Rough figures, taken from calculations and perturbed at random

crystal; symmetry; case; functional; remark; result
Si; Fd-3m; C migration by the interstitial mechanism, diamond-cubic, charge 0; approximate DFT-r2SCAN; -; ΔE_m for 3D migration 0.93 eV
2H-WS2; P63/mmc; S vacancy; approximate DFT-HSE06; -; (0/-1) acceptor level above the valence band 0.61 eV
cubic GaSb; -; beryllium–gallium defect pair (Be_Ga–Ga_Sb); approximate DFT-HSE06; Ga_Sb(0) may not be converged; binding energy E_b for neutral defects (energy released on pairing) 0.19 eV
alpha-Al₂O₃; R3̄c; nitrogen–vacancy defect pair (N_O–V_Al); approximate DFT-HSE06; "N_O–v_Al(+1) can rearrange into a lower defect; N_O–v_Al can rearrange into a lower defect"; (+1/0) donor level below the conduction band 5.39 eV
Y2O3; Ia-3; Al migration by the interstitial mechanism, bixbyite, charge +1; approximate DFT-HSE06; -; ΔE_m for 3D migration 0.77 eV
beta-Ga2O3; C2/m; Ge on Ga's site next to N on O's site; approximate DFT-HSE06; -; binding energy E_b for Ge_Ga• + N_O′ → (Ge_Ga-N_O)× (energy released on pairing) 0.88 eV
ordered ferroelectric HfZrO₄; -; beryllium diffusing interstitially, charge state +2; approximate DFT-r2SCAN; -; migration barrier along [1 0 0] 0.73 eV
4H-SiC; -; magnesium–vacancy defect pair (Mg_Si–V_Si); approximate DFT-HSE06; "Mg_Si–v_Si(-1) can rearrange into a lower defect; the host may rearrange around Mg_Si–v_Si(-1); Mg_Si–v_Si can rearrange into a lower defect; v_Si can rearrange into a lower defect"; binding energy E_b for E_F = E_v + E_g/2 (energy released on pairing) -0.25 eV
quartz (SiO₂); P3₂21; arsenic–sulfur defect pair (As_Si–S_O); approximate DFT-HSE06; -; (0/-1) acceptor level below the conduction band 3.5 eV
ZB GaAs; -; gallium–tin defect pair (Ga_As–Sn_Ga); approximate DFT-HSE06; Ga_As–Sn_Ga(0) can rearrange into a lower defect; binding energy E_b for Ga_As′ + Sn_Ga• → (Ga_As-Sn_Ga)× (energy released on pairing) 0.67 eV
tetragonal SrTiO3; I4/mcm; Sc on Ti's site next to a vacancy of Sr; approximate DFT-HSE06; "sensitive to the host's soft mode; the perfect host can distort, which the reference lacks"; binding energy E_b for Sc_Ti′ + V_Sr′′ → (Sc_Ti-V_Sr)′′′ (energy released on pairing) -0.06 eV
rutile TiO₂; -; magnesium–hydrogen defect pair (Mg_Ti–Hᵢ); approximate DFT-HSE06; "sensitive to the host's soft mode; the host may rearrange around Mg_Ti–H_i(+1)"; (+1/-1) transition level above the valence band 0.48 eV